Surrogate-model predictions

| Compound | Theory | Remark | Work of separation [J/m2] |
|---|---|---|---|
| Cu₂CdSnTe₄(103) [I4̄2m]/sodium chloride (100) [Fm3̄m] | ML-estimated r2SCAN+rVV10 | - | 0.17 |
| iridium(111) bonded to tellurium dioxide (101) | ML-estimated r2SCAN+rVV10 | this method failed a lab check: a work of adhesion's change between two substrates | 0.87 |
| strontium selenide (100) [Fm3̄m]/actinium chloride (101̄0) [P6₃/m] | ML-estimated r2SCAN+rVV10 | - | 0.32 |
| CuPd(110) bonded to Al-terminated Nb₂AlC(0001) | ML-estimated r2SCAN+rVV10 | this method has passed no lab check, and failed one on pairs that react | 4.25 |
| Fd-3m LaNi2(110) on Fm-3m ZrO2(110) | ML-estimated r2SCAN+rVV10 | this method failed a lab check: work of separation | 2.01 |
| ruthenium aluminide (110) bonded to ZrO2-terminated barium zirconate (001) | ML-estimated r2SCAN+rVV10 | this method failed a lab check: a work of adhesion's change between two substrates | 1.51 |
| BaMoO₃(111) [Pm3̄m]/ScAlN₂(100) [Pmc2₁] [wurtzite (11-20)] | ML-estimated r2SCAN+rVV10 | this method failed a lab check: work of separation | 2.21 |
| yttrium disilicide (101̄1) [P6/mmm]/Pt₃Te₄(0001) [R3̄m] | ML-estimated r2SCAN+rVV10 | - | 0.7 |
| cerium(001) bonded to cadmium fluoride (111) | ML-estimated r2SCAN+rVV10 | this method failed a lab check: a work of adhesion's change between two substrates | 2.59 |
| ZrW₂(100) [Fd3̄m]/zinc diarsenide (100) [P2₁/c] | ML-estimated r2SCAN+rVV10 | this method failed a lab check: work of separation | 2.89 |
| zirconium triselenide (001) [P2₁/m]/iron diarsenide (010) [Pnnm] | ML-estimated r2SCAN+rVV10 | - | 0.28 |
| P-3m1 Ba5Ta4O15(0001) on Cmcm SnSe(010) | ML-estimated r2SCAN+rVV10 | - | 0.42 |
| NiMnSb(111) [F4̄3m]/tantalum(110) [Im3̄m] | ML-estimated r2SCAN+rVV10 | - | 3.7 |
| BiAlO₃(112̄0) [R3c]/mercuric fluoride (110) [Fm3̄m] | ML-estimated r2SCAN+rVV10 | - | 1.95 |
| tin(100) [I4₁/amd]/Ca₂ZnN₂(110) [I4/mmm] | ML-estimated r2SCAN+rVV10 | this method failed a lab check: work of separation | 1.1 |
| LuPd(110) [Pm3̄m]/potassium magnesium hydride (110) [Pm3̄m] | ML-estimated r2SCAN+rVV10 | this method failed a lab check: work of separation | 1.24 |
| niobium disilicide (101̄0) [P6₂22]/V₃B₂(201) [P4/mbm] | ML-estimated r2SCAN+rVV10 | - | 4.15 |
| P21/c MoO2(10-1) on Cmcm CaAg(001) | ML-estimated r2SCAN+rVV10 | - | 1.81 |
| yttrium dihydride (111) [Fm3̄m]/molybdenum ditelluride (0001) [P6₃/mmc] | ML-estimated r2SCAN+rVV10 | this method failed a lab check: work of separation | 0.76 |
| dimolybdenum nitride (100) [I4₁/amd]/manganese aluminum (201) [P4/mmm] | ML-estimated r2SCAN+rVV10 | - | 3.09 |
| ruthenium dioxide (100) [P4₂/mnm]/PtSn(101̄1) [P6₃/mmc] | ML-estimated r2SCAN+rVV10 | - | 1.55 |
| zirconium monosilicide (010) [Cmcm]/bismuth telluride (0001) [R3̄m] | ML-estimated r2SCAN+rVV10 | this method failed a lab check: work of separation | 0.59 |
| ThRh₃(111) [Pm3̄m]/Sb₂Te(0001) [P3̄m1] | ML-estimated r2SCAN+rVV10 | - | 2.36 |
| P-421c Pd4S(110) on Pnma PtGe(011) | ML-estimated r2SCAN+rVV10 | - | 3.17 |